Zr5Cr [C2/m]
functional: ML-DFT (r2SCAN)
shear modulus: 37.8 GPa

PuTi2 [Fd-3m, No. 227]
functional: ML-DFT (r2SCAN)
shear modulus: 32.9 GPa